ML estimates for materials that may not exist

formula & symmetry & system & theory & result \\
\hline
Co3ZnTe4 & P-43m & - & ML-DFT (r2SCAN) & interband ε_2 at 1.5 eV 14 \\
MgTiCu2Sn2 & R3m & - & ML-DFT (r2SCAN) & fraction of incident sunlight absorbed by an opaque specimen 50 % \\
Ca2La4Sn2Te5S5 & Cmc21 & - & ML-r2SCAN+rVV10 & width of the largest phonon bandgap 12 1/cm \\
Si0.71875Ge0.21875Sn0.0625/Si0.46875Ge0.53125 heterojunction, coherently strained to (110)-oriented Ge & - & - & ML-HSE06 + SOC & predicted bandgap of Si0.71875Ge0.21875Sn0.0625 0.8 eV \\
Al4In6Ge5O25 & P3m1 & - & ML-HSE06, of the electrons alone, at long wavelengths & optical birefringence 0.04 \\
H9C13S2N2O5 & C2/c & - & ML-r2SCAN+rVV10 shifted to the HSE06 gap & n(589 nm) 2.1 \\
TmInNiPd3 & P63/mmc & - & ML-DFT (r2SCAN) & calculated density 11 g/cc \\
Na2Ba(PO4)F & Pbcn & - & ML-r2SCAN shifted to the HSE06 gap & direct contribution to the absorption coefficient at 589 nm 0 per μm \\
Sr6ZrSn6O20 & Cmce & (133) surface & ML-DFT (r2SCAN) & directionally averaged tensile surface stress 0.4 N/m \\
La2ScFeO6 & P21/c & - & ML-DFT (r2SCAN) & electron DOS effective mass 10 m_0 \\
Cu3Mg2AsO6 & C2/m & 300 K & ML-DFT (r2SCAN) & thermal-conductivity-weighted median phonon group velocity 3.8 km/s \\
CaCu2Zn20 & Fd-3m & - & ML-DFT (r2SCAN) & bulk modulus under hydrostatic loading 92 GPa \\
Sr2Re6SnB & R-3m & - & ML-DFT (r2SCAN) & Debye temperature θ_D 273 K \\
Al5Zn8In5Ag2 & P-6m2 & - & ML-DFT (r2SCAN) & λ_dip (reflectance) 565 nm \\
YCoCuP2 & I-4m2 & - & ML-DFT (r2SCAN) & universal anisotropy index (5G_V/G_R + K_V/K_R − 6) 0.22 \\
KPt4Cu & P-6m2 & - & ML-DFT (r2SCAN) & Young modulus 170 GPa \\
MgMnTi(WO4)3 & Cc & - & ML-hybrid DFT (HSE06) & electronic polarizability α_e 29 Å³ per formula unit \\
YCo3Ge7 & R-3c & - & ML-DFT (r2SCAN) & interband ε_2 at 1 eV 27 \\
MgTaPd2 & Pmm2 & - & ML-DFT (r2SCAN) & fraction of incident sunlight absorbed by an opaque specimen 36 % \\
Ga5P4O & I4 & - & ML-DFT (r2SCAN) & ε′(633 nm) 9 \\
Mg3NbZn16CoCu3 & R3m & - & ML-DFT (r2SCAN) & N(E_F) 0.30 per eV per atom \\
Re2SiAs & P4mm & - & ML-DFT (r2SCAN) & lowest volume plasmon energy E_p 23 eV \\
Ta2RuPtSi2 & I-42d & - & ML-DFT (r2SCAN) & electronic polarizability α_e 21 Å³ per formula unit \\
Ca2SiO4 & Pnma & - & ML-DD-r2SCANH with spin-orbit coupling & offset of the lowest direct gap above the band gap computed with DD-r²SCANH 0.02 eV \\